Surrogate-model predictions

ML-predicted r2SCAN+rVV10 predicts that orthorhombic PtSi (101) grown on 1T-PdTe2 (0001) has a work of interfacial separation of 1.42 J m-2.